{"formula": "TiO2", "sg": "I41/amd", "case": "interstitial H", "xc": "ML-r2SCAN with HSE06 band edges", "remark": "further charges may be stable", "donor level (1+/0) above Ev [eV]": 3.66}
{"formula": "a-InSbSe (atomic ratio In:Sb:Se = 78:7:15)", "xc": "ML-r2SCAN+rVV10", "remark": "a learned potential made the glass", "energy of formation [eV atom⁻¹]": -0.10}
{"formula": "GaAsSb metallic glass (atomic ratio Ga:As:Sb = 73:8:19)", "xc": "ML-r2SCAN+D3", "remark": "a learned potential made the glass", "predicted Eg excluding tail states [eV]": 1.45}
{"formula": "hexagonal Zr", "sg": "P6₃/mmc", "case": "isolated Ca impurity", "xc": "ML-r²SCAN", "solution energy E_sol (elemental solute reference) [eV]": 1.10}
{"formula": "Sb (0001)/rutile-type TiO₂ (101)", "xc": "ML-r2SCAN+rVV10 with HSE06 band edges", "barrier height ΦBn [eV]": 0.53}
{"formula": "amorphous S52B48 oxide", "xc": "ML-r2SCAN+rVV10", "remark": "a learned potential made the glass", "Young's modulus (Y) [GPa]": 43.0}
{"formula": "a-Si–Sr–O–N (24.1 at.% Si, 18.9 at.% Sr, 37.1 at.% O and 20 at.% N)", "xc": "ML-r²SCAN", "remark": "a learned potential made the glass", "dielectric constant κ (static)": 10.4}
{"formula": "crystalline Ti₃AlN₄ on an a-HfSiO₄ substrate", "xc": "ML-r²SCAN", "remark": "a learned potential made the glass", "unrelaxed Wad [J/m²]": 1.23}
{"formula": "HfO₂ (111) (Fm3̄m)/OsP₂ (010) (Pnnm) interface", "xc": "ML-r2SCAN+rVV10 with HSE06 band edges", "VBM of the film relative to the substrate [eV]": -2.35}
{"formula": "trigonal AlVSn₂Br₂Cl₈", "sg": "P3", "xc": "ML-HSE", "high-frequency dielectric constant": 3.54}
{"formula": "triclinic cadmium beryllium gallium sulfide Cd₁₅Be₄GaS₂₀", "sg": "P1", "case": "antimony-for-gallium substitution", "xc": "ML-HSE", "remark": "further charges may be stable", "donor level (1+/0) above Ev [eV]": 0.76}
{"formula": "Li6WSb4", "sg": "P63mc", "xc": "ML-r2SCAN+rVV10", "predicted VBM–CBM gap [eV]": 0.36}